| formula | space group | functional | result |
|---|---|---|---|
| Si5O(AsO4)6 | R32 | ML-r2SCAN | electronic contribution to the dielectric constant 2.65 |
| KCdInBr6 | P-31c | ML-r2SCAN | ion-clamped dielectric constant (r²SCAN) 3.23 |
| ScRhGeO4 | Imma | ML-r2SCAN | ion-clamped dielectric constant (r²SCAN) 6.16 |
| SrP2O6 | P-31m | ML-HSE06 | electronic contribution to the dielectric constant 2.86 |